Estimates, from a fitted model

Each compound, then its ML-estimated linear expansion coefficient [10⁻⁶ K⁻¹]
Co0.75Al0.25 (space group Fm-3m), 11.8
Mo0.38V0.62, 7.8
gadolinium scandium silicide Gd₂ScSi₂, 10.9
LuCrTeO₆, 5.8
hafnium scandium oxide HfSc₄O₈ (space group C2/m, monoclinic), 8.1
samarium europium oxide Sm₂Eu₅O₁₃, 10.1
YKTe₂O₈, 11.4
Cu2.92Ge1.02S0.02Te1.98, 15.3
FeTeS, 11.1